Surrogate-model predictions

| Crystal | Space group | System | Method | Result |
|---|---|---|---|---|
| monoclinic HfO2 | - | nearest-neighbour pair of substitutional In on the Hf site and the Be-on-Hf substitution | surrogate HSE06 | fixed-charge binding energy for Be_Hf(+1) + In_Hf(+1) → Be_Hf–In_Hf(+2) 1.09 eV |
| tetragonal SrTiO3 | - | complex of a Sr vacancy and a Li atom at an interstitial site | ML-HSE06 | binding energy (positive if they attract) (Fermi level at the host's own trapped hole's level) 0.9 eV |
| c-BN | - | 1NN complex of the C_N substitutional defect with Si on the N sublattice | estimated HSE06 | binding energy of the +2 complex 2.5 eV |
| germanium | - | complex of fluorine substituting for germanium and a vacant germanium site | ML-predicted HSE06 | defect-pair binding energy for F_Ge(+2) + v_Ge(-1) → F_Ge–v_Ge(+1) 3.04 eV |
| HfZrO4 | Pc | In at a site normally held by Hf with the W_Hf substitutional defect as its nearest neighbour, an ordered alloy | estimated HSE06 | binding energy of the complex formed via In_Hf(-1) + W_Hf(+1) → In_Hf–W_Hf(0) 0.27 eV |
| 4H-SiC | - | O at a C site next to substitutional Sn on the Si sublattice | estimated HSE06 | binding energy (positive if they attract) (Fermi level at the conduction band's bottom) 1.14 eV |
| wurtzite GaN | - | Al occupying one Ga site directly beside a single P atom replacing Ga | ML-HSE06 | binding energy of the neutral pair 0.1 eV |
| rutile TiO2 | - | As-on-Ti substitution and Mn substituting for Ti side by side | ML-predicted HSE06 | binding energy for E_F pinned at mid-gap 0.1 eV |